Surrogate-model predictions for known or invented materials (not calculations):

orthorhombic Y3SbP2 (Immm, #71) | ML-r2SCAN+rVV10 | density: 4.97 g/cm³
Ba3Cu6V2O8(AsO4)4 (P1) | ML-r2SCAN+U+rVV10 | density: 5.04 g/cm³